Predictions of a model fitted to DFT for real and hypothetical materials (not calculations).

ML-r²SCAN run on hafnium in aluminum at 600 K finished: Gibbs free energy of grain boundary segregation = -0.33 eV